Surrogate-model predictions

With ML-estimated r2SCAN+rVV10, we obtain for chromium dioxide (101) on a SrHg(110) substrate a W_sep of 2.46 J/m2.

Calculations on tantalum digermanide (0001) on a rhombohedral alumina(0001) substrate with ML-estimated r2SCAN+rVV10 (remark: this method failed a lab check: work of separation) yield a W_sep of 1.52 J/m2.

With ML-estimated r2SCAN+rVV10, we obtain for diyttrium carbide (0001) on an YCu₅(0001) substrate a W_sep of 2.64 J/m2.

Calculations on sodium(110) on a bismuth oxytelluride (103) substrate with ML-estimated r2SCAN+rVV10 (remark: this method failed a lab check: work of separation) yield a W_sep of 0.92 J/m2.

Calculations on barium hexafluorogermanate (112̄0) on a Ca₄Bi₂O(001) substrate with ML-estimated r2SCAN+rVV10 yield a W_sep of 0.49 J/m2.

Calculations on niobium arsenide (001) on a zirconium trialuminide (001) substrate with ML-estimated r2SCAN+rVV10 yield a W_sep of 3.4 J/m2.

Calculations on strontium(001) on top of lithium phosphate (010) with ML-estimated r2SCAN+rVV10 (remark: this method failed a lab check: a work of adhesion's change between two substrates) yield a W_sep of 0.4 J/m2.

With ML-estimated r2SCAN+rVV10, we obtain for Pbca PdSe2(001) on I4/mcm Ba3TiS5(001) a W_sep of 0.7 J/m2.

Calculations on P63/mmc Cd(0001) on P213 PtAl(100) with ML-estimated r2SCAN+rVV10 yield a W_sep of 1.73 J/m2.

Calculations on Ta₃B₂(110) on an indium(101) substrate with ML-estimated r2SCAN+rVV10 yield a W_sep of 3.08 J/m2.

With ML-estimated r2SCAN+rVV10, we obtain for indium monotelluride (100) on a silver(100) substrate a W_sep of 1.13 J/m2.

With ML-estimated r2SCAN+rVV10, we obtain for aluminum(110) on a tin monosulfide (100) substrate (remark: this method failed a lab check: work of separation) a W_sep of 0.67 J/m2.

Calculations on P-62m Pd2Si(0001) on P-3m1 Sc2C(10-10) with ML-estimated r2SCAN+rVV10 yield a W_sep of 2.95 J/m2.

Calculations on P4/mmm MnAl(001) on P21/m HfTe3(001) with ML-estimated r2SCAN+rVV10 yield a W_sep of 1.6 J/m2.

Calculations on Pm-3m NdCd(100) on Pm-3m SrTiO3(100) with ML-estimated r2SCAN+rVV10 (remark: this method failed a lab check: work of separation) yield a W_sep of 3.17 J/m2.

Calculations on P42/mnm SnO2(101) on Pnma LaFeO3(110) with ML-estimated r2SCAN+rVV10 yield a W_sep of 2.07 J/m2.